Surrogate-model predictions

ML-r2SCAN+rVV10 gives a potassium peroxide (110)/holmium nitride (100) junction a work of separation per unit area of 0.71 J m-2. ML-r2SCAN+rVV10 gives a platinum (110)/zirconium triselenide (001) junction (remark: this method failed a lab check: work of separation) a work of separation per unit area of 1.81 J m-2. ML-r2SCAN+rVV10 gives Pm-3m VTc(111) on Pm-3m LaMg(111) a work of separation per unit area of 3.22 J m-2. ML-r2SCAN+rVV10 gives a dinickel boride (101)/TmTl (100) junction a work of separation per unit area of 3.8 J m-2. ML-r2SCAN+rVV10 gives a MgAu (100)/TiIr3 (110) junction a work of separation per unit area of 3.58 J m-2. ML-r2SCAN+rVV10 predicts that an iron (110)/thallium chloride (110) junction (remark: this method failed a lab check: work of separation) has a work of separation per unit area of 1.08 J m-2. ML-r2SCAN+rVV10 predicts that a titanium monoboride (001)/V3Sb (100) junction has a work of separation per unit area of 4.47 J m-2. ML-r2SCAN+rVV10 gives a Sc5Ge3 (0001)/CoPt (101) junction a work of separation per unit area of 3.21 J m-2. ML-r2SCAN+rVV10 predicts that a cadmium germanium arsenide (110)/calcium oxide (100) junction has a work of separation per unit area of 0.5 J m-2. ML-r2SCAN+rVV10 predicts that a diplatinum silicide (101)/LaRh (001) junction has a work of separation per unit area of 2.79 J m-2. ML-r2SCAN+rVV10 predicts that a PtSn (10-10)/orthorhombic barium titanate (100) junction (remark: this method failed a lab check: work of separation) has a work of separation per unit area of 0.97 J m-2. ML-r2SCAN+rVV10 gives Fm-3m NbN(100) on Pnma Nb2C(100) a work of separation per unit area of 3.03 J m-2. ML-r2SCAN+rVV10 predicts that a nickel monoaluminide (110)/indium arsenide (110) junction (remark: this method failed a lab check: work of separation) has a work of separation per unit area of 1.32 J m-2. ML-r2SCAN+rVV10 predicts that a Nb3Al2C (100)/silica (001) [I-42d] junction (remark: this method failed a lab check: work of separation) has a work of separation per unit area of 2.71 J m-2. ML-r2SCAN+rVV10 predicts that a nickel diantimonide (010)/RbTbSe2 (10-14) junction (remark: this method failed a lab check: work of separation) has a work of separation per unit area of 0.4 J m-2. ML-r2SCAN+rVV10 predicts that a platinum digermanide (110)/SrNbO3 (010) junction has a work of separation per unit area of 1.35 J m-2. ML-r2SCAN+rVV10 gives Pm-3n Nb3Au(111) on Im-3m Nb(110) a work of separation per unit area of 4 J m-2. ML-r2SCAN+rVV10 predicts that Zn(0001) on Ti-ended Ti2AlN(0001) (211 MAX structure) (remark: this method has passed no lab check, and failed one on pairs that react) has an interface separation energy of 3.43 J m-2. ML-r2SCAN+rVV10 gives an indium sulfide (001)/barium peroxide (001) junction a work of separation per unit area of 0.66 J m-2. ML-r2SCAN+rVV10 predicts that Fm-3m HfC(100) on Im-3m K(100) has a work of separation per unit area of 0.55 J m-2. ML-r2SCAN+rVV10 gives an iron (111)/Y3GaO6 (110) junction (remark: this method failed a lab check: work of separation) a work of separation per unit area of 1.38 J m-2. ML-r2SCAN+rVV10 gives a TiW (110) [bcc (110)]/Cu2SnTe3 (121) junction a work of separation per unit area of 2.57 J m-2. ML-r2SCAN+rVV10 predicts that a technetium (0001)/rhombohedral copper aluminum oxide (11-20) junction (remark: this method failed a lab check: work of separation) has a work of separation per unit area of 1.77 J m-2. ML-r2SCAN+rVV10 gives Cmcm YGe(111) on P4/mmm CuAu(101) a work of separation per unit area of 2.19 J m-2. ML-r2SCAN+rVV10 predicts that a Bi2GeO5 (100)/rubidium trisulfide (010) junction has a work of separation per unit area of 0.77 J m-2. ML-r2SCAN+rVV10 predicts that a potassium telluride (110)/antimony selenide (100) junction has a work of separation per unit area of 0.34 J m-2. ML-r2SCAN+rVV10 predicts that a zirconium disilicide (010)/Cu3Au (111) junction has a work of separation per unit area of 3.02 J m-2. ML-r2SCAN+rVV10 gives the ruthenium diboride-structured ruthenium diboride (110)–vanadium (110) interface (remark: this method has passed no lab check, and failed one on pairs that react) an interface separation energy of 5.43 J m-2. ML-r2SCAN+rVV10 gives a calcium (100)/dicalcium silicide (011) junction (remark: this method failed a lab check: work of separation) a work of separation per unit area of 0.96 J m-2. ML-r2SCAN+rVV10 gives a MnPd (101)/zirconium disilicide (021) junction a work of separation per unit area of 3.07 J m-2. ML-r2SCAN+rVV10 predicts that a β-W (111)/tungsten ditelluride (001) junction has a work of separation per unit area of 2.14 J m-2. ML-r2SCAN+rVV10 predicts that a Pt3Ge (101)/nickel disilicide (111) junction has a work of separation per unit area of 3.19 J m-2.